Machine-learning estimates, not calculations

With ML-estimated r²SCAN+rVV10, we obtain for TaIr3(111) grown on scandium dodecaboride (111) an interfacial work of separation of 6.05 J/m².